Estimates for ideal, clean interfaces

formula	method	remark	work of separation [J/m²]
Fm-3m LuS(100) on Fd-3m MgAl2O4(100)	ML-estimated r²SCAN+rVV10	this method failed a lab check: work of separation	1.86
I41/amd TiO2(101) on Fm-3m KH(100)	ML-estimated r²SCAN+rVV10	-	0.55
In(101) in contact with Ta-terminated Ta₂N(101̄1) (ε-Fe2N type)	ML-estimated r²SCAN+rVV10	this method has passed no lab check, and failed one on pairs that react	3.11
Al(001) in contact with TiAl-terminated Ti₃AlC(111) (antiperovskite type)	ML-estimated r²SCAN+rVV10	this method has passed no lab check, and failed one on pairs that react	3.27
rock-salt NaH(100)/cubic PbS(100) interface	ML-estimated r²SCAN+rVV10	-	0.33
α-Pa(110)/rhombohedral PdCoO₂(0001) interface	ML-estimated r²SCAN+rVV10	-	6.1
MoSi2-type OsAl₂(001)/rhombohedral Sb₂Te₃(0001) interface	ML-estimated r²SCAN+rVV10	-	0.98
I4/mmm VNi3(001) on P-6m2 TaN(11-20)	ML-estimated r²SCAN+rVV10	-	4.41
B2 TbMg(100)/orthorhombic Cu₂GeTe₃(101) interface	ML-estimated r²SCAN+rVV10	-	2.46
Fm-3m Ir(111) on Pm-3m HoHg(111)	ML-estimated r²SCAN+rVV10	-	3.9
fcc Pt(110)/hexagonal MnSb(101̄1) interface	ML-estimated r²SCAN+rVV10	-	3.69
P63/mmc MnBi(10-10) on I-43d Y2C3(110)	ML-estimated r²SCAN+rVV10	-	1.68
hexagonal Ti(0001)/tetragonal Pt₃Ge(112) interface	ML-estimated r²SCAN+rVV10	-	5.21
Fm-3m NiSi2(110) on R-3m LaCuO2(11-20)	ML-estimated r²SCAN+rVV10	this method failed a lab check: work of separation	0.93
hexagonal BN(0001)/orthorhombic Ca₂Si(100) interface	ML-estimated r²SCAN+rVV10	-	0.33
hexagonal TiSe(101̄0)/hexagonal NbN(101̄1) interface	ML-estimated r²SCAN+rVV10	-	2.03
Fm-3m Rb2Se(110) on P-4m2 AlInAs2(100) [zincblende (110)]	ML-estimated r²SCAN+rVV10	-	0.8
cubic Ir(111)/SiO₂(001) (P4₁2₁2) interface	ML-estimated r²SCAN+rVV10	this method failed a lab check: work of separation	1.84
hexagonal Ta₂GaC(0001)/rhombohedral ZrCl₂(0001) interface	ML-estimated r²SCAN+rVV10	this method failed a lab check: work of separation	0.35
Pnnm CrB4(100) on P63/mmc Ti3Al(20-21)	ML-estimated r²SCAN+rVV10	-	6.74
hexagonal Co(101̄0)/α-Ga(111) interface	ML-estimated r²SCAN+rVV10	-	3.23
Pnma LaInO3(100) on F-43m SiGe(110)	ML-estimated r²SCAN+rVV10	-	1.95
I-4 Cu2ZnSnS4(100) on Pca21 CoAsS(100)	ML-estimated r²SCAN+rVV10	-	0.92
Cm InGa3N4(010) [wurtzite (11-20)] on Pnma CaTiO3(010)	ML-estimated r²SCAN+rVV10	-	2.35